formula	symmetry	system	method	remark	result
LiDy2Mg (310)	No. 225	-	ML-GGA-PBEsol	-	work function 3.20 eV
ZnGaTiN3	No. 9	-	ML-r²SCAN	-	electronic part of the relative permittivity (εel) 6.57
Rb2CsNpF8	No. 119	-	ML-r²SCAN	-	E_f -3.39 eV/atom
ScAl8InSb10	I-4	Sb vacancy	ML-r2SCAN with HSE06 band edges	further charges may be stable	transition level ε(+/0) measured from the VBM 0.64 eV
MgNiFe2O6	P-1	-	ML-r2SCAN+U	-	shear modulus 74 GPa
Cu3Ge2Bi3Mo7O31	No. 42	-	ML-r2SCAN and HSE06	-	electronic part of the relative permittivity (εel) 5.54
Rh3Co deposited on zirconia	-	-	ML-r²SCAN	a learned potential made the glass	ideal work of separation with unrelaxed surfaces 1.80 J m-2
Sr2AlRuO6	P1	at 300 K	ML-r²SCAN	-	isotopically pure κph 4.2 W/m-K
Sc3CuSiS7 (11-20)	No. 173	from the bulk band edges	ML-HSE	-	ionisation energy 5.50 eV
Ga11O15N	No. 1	gallium antisite on the nitrogen site	ML-r2SCAN with HSE06 band edges	further charges may be stable	acceptor ionization energy (0/-) 3.71 eV
gold (001)/Ti-ended pentatitanium trisilicide (10−11) interface	-	-	ML-r2SCAN+rVV10	this method failed a lab check	work of interfacial separation per unit area 3.53 J m-2
ZnMo	No. 74	-	ML-r²SCAN	-	E_f 0.06 eV/atom
Mg2RhIrO6 (11-20)	No. 156	-	ML-RPBE	-	E_ads(C) from RPBE 2.70 eV
Li2Cd2O3	No. 12	calcium dopant on a cadmium site	ML-r2SCAN with HSE06 band edges	further charges may be stable	acceptor ionization energy (0/-) 2.82 eV
MgZn2Te2O	C2/m	-	ML-r²SCAN	-	r2SCAN-BTE orientationally averaged lattice thermal conductivity at room temperature in the isotopically pure limit 3.4 W/m-K
non-crystalline B0.46Si0.41Ge0.13O1.77	-	-	ML-r2SCAN+rVV10	a learned potential made the glass	per-atom formation energy -2.61 eV/atom
Cu2Al2Se3Te	No. 5	nitrogen dopant on a tellurium site, at the allowed chemical potentials that minimize its formation energy	ML-r2SCAN with HSE06 band edges	further charges may be stable	defect formation energy with EF halfway between the VBM and CBM 2.04 eV
NbSbO4	No. 9	-	ML-r2SCANh	-	E_f -2.27 eV/atom
non-crystalline Se0.58Te0.33Ge0.09	-	-	ML-r²SCAN	a learned potential made the glass	ε(0) 17.2
GaB2Sb3	No. 9	-	ML-r2SCANh	-	electronic part of the relative permittivity (εel) 12.9
U4Ru2C	P63/mmc	-	ML-r2SCAN, quasi-harmonic to first order	-	mean linear thermal expansion coefficient at room temperature from r2SCAN 8.2 ppm/°C
Na4Sc3PuS8	No. 166	-	ML-r²SCAN	-	predicted bandgap energy 0.71 eV
Ni3Sn4–zinc oxide (10-10) interface	-	-	ML-r²SCAN	-	energy per unit interface area 1.12 J m-2
non-crystalline Se0.7Al0.16In0.14	-	-	ML-r2SCAN+rVV10	a learned potential made the glass	material density 4.53 g/cc
La2Ca(SO4)2(TeO3)2	No. 2	-	ML-r²SCAN	-	shear modulus 24.5 GPa
TiCrIrGa	No. 216	-	ML-r²SCAN	-	predicted bandgap energy 0.00 eV
Rh alloyed with Ca (T = 600 K)	-	-	ML-r²SCAN	-	segregation free energy at grain boundaries (ΔF_seg) -1.22 eV
ScNiSb (100) (F-43m) on thorium(IV) phosphide (100) (I-43d)	-	-	ML-r2SCAN+rVV10 with HSE06 band edges	-	band offset VBM(ScNiSb) − VBM(Th3P4) 0.60 eV
Mn2Ge3Ru2O14	Amm2	(102) surface	ML-r²SCAN	-	E_surf 1.26 J m-2
Ga6Sn9Sb10S15 (010)	No. 71	-	ML-r2SCAN+rVV10	-	E_surf 0.40 J m-2
LiGe6N4 (010)	No. 9	-	ML-r²SCAN	-	ionisation energy 4.80 eV
BaCoCl4	No. 36	neutral vacancy on the cobalt sublattice, Co-rich regime	ML-r2SCAN+U	-	defect formation enthalpy ΔHf 3.68 eV